Estimates for ideal, clean interfaces

crystal & method & remark & work of separation W$_{sep}$ [J/m²] \\
\hline
Hf(0001)/PbZrO$_{3}$(001) interface & ML-estimated r2SCAN+rVV10 & this method failed a lab check: work of separation & 2.2 \\
cubic TaN(100)/SrMg(100) interface & ML-estimated r2SCAN+rVV10 & - & 1.7 \\
VH$_{2}$(111)/NbSe$_{2}$(0001) interface & ML-estimated r2SCAN+rVV10 & - & 1.2 \\
HoTl(111)/NdHg(111) interface & ML-estimated r2SCAN+rVV10 & - & 2.3 \\